Estimated by a model fitted to DFT

surrogate DFT-HSE06 predicts that the Al<sub>Si</sub>-Re<sub>Si</sub> complex in alpha-quartz silicon dioxide has a binding energy (energy released on pairing) for Al<sub>Si</sub><sup>-</sup> + Re<sub>Si</sub><sup>-</sup> ⇌ (Al<sub>Si</sub>–Re<sub>Si</sub>)<sup>2-</sup> of -0.78 eV.
estimated DFT-HSE06 predicts that Nb on W's site next to interstitial K in 2H-WSe2 (space group P63/mmc) has a binding energy (energy released on pairing) for Nb<sub>W</sub><sup>-</sup> + K<sub>i</sub><sup>+</sup> ⇌ (Nb<sub>W</sub>–K<sub>i</sub>)<sup>0</sup> of 0.39 eV.
ML-predicted DFT-HSE06 gives interstitial H next to interstitial Ni in diamond-cubic Ge (space group Fd-3m) a binding energy (energy released on pairing) for H<sub>i</sub><sup>+</sup> + Ni<sub>i</sub><sup>0</sup> ⇌ (H<sub>i</sub>–Ni<sub>i</sub>)<sup>+</sup> of 0.31 eV.
estimated DFT-HSE06 predicts that the Mg<sub>Zr</sub>-Na<sub>i</sub> complex in monoclinic zirconium oxide (space group P2<sub>1</sub>/c) has a binding energy (energy released on pairing) for neutral pair from neutral constituents of 4.19 eV.
surrogate DFT-HSE06 predicts that P on O's site next to Sb on Ge's site in rutile GeO2 (space group P42/mnm) has a binding energy (energy released on pairing) for P<sub>O</sub><sup>-</sup> + Sb<sub>Ge</sub><sup>+</sup> ⇌ (P<sub>O</sub>–Sb<sub>Ge</sub>)<sup>0</sup> of 0.7 eV.
estimated DFT-HSE06 predicts that a vacancy of S next to interstitial K in 2H-WS2 (space group P63/mmc) has a binding energy (energy released on pairing) for Fermi energy at mid-gap of 0.56 eV.
estimated DFT-HSE06 gives the Mo<sub>In</sub>-v<sub>O</sub> complex in c-indium sesquioxide a binding energy (energy released on pairing) for Fermi energy at the conduction band edge of 0.37 eV.
estimated DFT-HSE06 predicts that the Al<sub>In</sub>-Nb<sub>Zn</sub> complex in indium gallium zinc oxide (space group P2/m) (ordered alloy) has a binding energy (energy released on pairing) for Al<sub>In</sub><sup>0</sup> + Nb<sub>Zn</sub><sup>2+</sup> ⇌ (Al<sub>In</sub>–Nb<sub>Zn</sub>)<sup>2+</sup> of 0.09 eV.
ML-DFT-HSE06 gives interstitial C next to interstitial N in C (space group Fd-3m) a binding energy (energy released on pairing) for Fermi energy at the valence band edge of 3.96 eV.
ML-DFT-HSE06 predicts that the Li<sub>i</sub>-Si<sub>i</sub> complex in elemental silicon has a binding energy (energy released on pairing) for neutral pair from neutral constituents of 1.2 eV.
ML-predicted DFT-HSE06 gives N on O's site next to a vacancy of O in monoclinic HfO2 (space group P21/c) a binding energy (energy released on pairing) for N<sub>O</sub><sup>-</sup> + v<sub>O</sub><sup>0</sup> ⇌ (N<sub>O</sub>–v<sub>O</sub>)<sup>-</sup> of 0.08 eV.
surrogate DFT-HSE06 predicts that the Li<sub>B</sub>-v<sub>B</sub> complex in c-boron nitride has a binding energy (energy released on pairing) for Li<sub>B</sub><sup>2-</sup> + v<sub>B</sub><sup>0</sup> ⇌ (Li<sub>B</sub>–v<sub>B</sub>)<sup>2-</sup> of 1.05 eV.